Estimates, from a fitted model

For each compound: ML-estimated band gap [eV]; ML-estimated Debye temperature [K]; ML-estimated formation enthalpy [eV/atom]; ML-estimated shear modulus G [GPa]; ML-estimated volume per atom V₀ [Å³ per atom]
K2SiSe3: 2.8 171 -1.2 8.0 30.7
indium copper chromium selenide In0.83Cu0.17Cr2Se4: 1.0 231 -0.67 26.5 21.9
Ba3CdZn2As4: 0.79 234 -0.9 27.8 27.9
cesium rubidium tin iodide Cs0.7Rb0.3SnI3: 1.4 115 -1.0 7.1 44.6
KTaS2O7: 4.4 282 -2.1 19.4 14.80
Cs2Be3ZrBr11I: 3.7 129 -1.5 6.2 33.3
Cs1.4Li0.6GeCl6: 4.0 151 -1.6 5.6 28.4
Ba1.88Ta14.8As0.2O32: 0.28 393 -3.0 72 12.66
K3Ce2BiB2S9: 2.2 230 -1.4 16.0 25.3
platinum iron nickel oxide PtFe4NiO8: 1.6 465 -1.5 65 10.58
cobalt bismuth selenide CoBiSe: 0.15 266 -0.24 50 19.61
Sb2SeBr2O11: 3.6 250 -0.75 19.0 15.75
NaSc(TiO3)2 (Pnma, #62): 3.4 660 -3.3 91 10.92
copper zinc sodium telluride CuZn2NaTe4: 0.65 172 -0.49 12.3 27.5
MgMnGe2N4: 2.8 573 -0.60 81 11.94
Cu3LiO6Pb0.2Sn1.8: 2.2 364 -1.4 40.2 12.81
copper gallium indium telluride CuGa0.8In0.2Te2: 1.2 219 -0.35 23.7 27.5
K2ZrF3Cl3: 5.5 249 -3.0 13.6 22.1
KGa5Te2S10: 2.4 246 -0.78 17.8 24.5
Ba0.8Cd0.2Pb2BrF5: 4.4 195 -2.6 18.8 18.71
Ti3Sn2HCl17: 2.5 178 -1.4 7.4 26.3
CaIn8Zn9S22: 2.8 272 -0.9 22.9 22.3
NdB1.2O4.8: 5.0 439 -2.7 47.0 11.60
sodium holmium rubidium chloride NaHoRb2Cl6: 6.8 199 -2.4 11.0 29.6
Na0.9Li0.1AsSe2: 1.7 188 -0.61 11.1 25.4
Cu3NbS3.96Se0.04: 2.6 289 -0.71 25.2 20.3
InCsBr4O12: 4.8 204 -0.43 11.9 17.34
Ge0.95Si0.05O2: 5.0 424 -2.0 39.0 12.64
NaGaS2: 3.6 265 -1.2 14.7 22.3
BaNaPSe4: 2.7 175 -1.2 11.3 29.0
thallium rubidium tin bromide Tl0.74Rb0.26SnBr3: 2.7 123 -1.0 8.0 33.5
Ca2Sc5HO10 (P21/c): 5.3 602 -3.6 75 11.62